Estimated by a model fitted to DFT

| formula | functional | remark | work of interfacial separation [J m⁻²] |
|---|---|---|---|
| NdAlO3(10-14) on AlNbO4(110) | ML-r2SCAN+rVV10 | - | 1.63 |
| Nb2AlC(0001) on GaAs(111)A | ML-r2SCAN+rVV10 | this method failed a lab check: work of separation | 2.89 |